Estimates for ideal, clean interfaces

AlB2-type ThNi2 (0001)/tetragonal La2O2Te (101) by estimated r2SCAN+rVV10 (remark: this method failed a lab check: work of separation) → work of separation 1.2 J/m²